Machine-learning estimates, not calculations

Calculations on Sr on In's site next to interstitial N in bixbyite In2O3 (Ia-3) with ML-HSE06 yield a pairing energy for EF at the CBM (isolated defects minus complex) of 0 eV.
With ML-estimated HSE06, we obtain for a calcium substitutional on carbon next to a beryllium substitutional on carbon in 4H-SiC a pairing energy for Be_C′′ + Ca_C′ -> (Be_C-Ca_C)′′′ (isolated defects minus complex) of -0.01 eV.
Calculations on a niobium substitutional on germanium next to a lutetium substitutional on germanium in alpha-quartz GeO₂ with ML-estimated HSE06 yield a pairing energy for Lu_Ge′ + Nb_Ge× -> (Lu_Ge-Nb_Ge)′ (isolated defects minus complex) of 0.32 eV.
Calculations on Au on Si's site next to Cl on Si's site in diamond cubic Si (Fd-3m) with ML-HSE06 yield a pairing energy for Au_Si′ + Cl_Si× -> (Au_Si-Cl_Si)′ (isolated defects minus complex) of 2.29 eV.
Calculations on a strontium substitutional on gallium next to an indium substitutional on gallium in monoclinic Ga₂O₃ with ML-HSE06 yield a pairing energy for EF at the CBM (isolated defects minus complex) of -0.04 eV.
Calculations on Hf on Ga's site next to interstitial Ni in zinc-blende GaP (F-43m) with estimated HSE06 yield a pairing energy for neutral defects (isolated defects minus complex) of 0.13 eV.
With ML-predicted HSE06, we obtain for Zn on Al's site next to interstitial Ni in wurtzite AlN (P63mc) a pairing energy for Zn_Al′ + Niᵢ• -> (Zn_Al-Niᵢ)× (isolated defects minus complex) of 0.97 eV.
Calculations on an iron substitutional on aluminum next to a calcium substitutional on aluminum in sapphire (Al₂O₃) with ML-predicted HSE06 yield a pairing energy for Ca_Al′ + Fe_Al′′ -> (Ca_Al-Fe_Al)′′′ (isolated defects minus complex) of -0.65 eV.
Calculations on an interstitial hydrogen atom next to an oxygen substitutional on antimony in cubic GaSb with estimated HSE06 yield a pairing energy for O_Sb′ + Hᵢ• -> (O_Sb-Hᵢ)× (isolated defects minus complex) of 1.67 eV.
Calculations on P on O's site next to Zn on Y's site in cubic Y2O3 (Ia-3) with estimated HSE06 yield a pairing energy for P_O••••• + Zn_Y• -> (P_O-Zn_Y)•••••• (isolated defects minus complex) of 4.04 eV.
With ML-predicted HSE06, we obtain for an interstitial beryllium atom next to a chlorine substitutional on oxygen in baddeleyite (ZrO₂) a pairing energy for Cl_O′ + Beᵢ′ -> (Cl_O-Beᵢ)′′ (isolated defects minus complex) of 0.55 eV.
Calculations on a substitutional zinc impurity next to a substitutional silicon impurity in diamond (C) with estimated HSE06 yield a pairing energy for Si_C× + Zn_C′′ -> (Si_C-Zn_C)′′ (isolated defects minus complex) of -1.95 eV.